Machine-learning estimates, not calculations

1. alpha-quartz silica (space group #154), Cu-F pair (Cuᵢ–Fᵢ): ML-HSE06 hybrid DFT (remark: shallow levels aren't counted) transition level above valence band (+1/0) 2.53 eV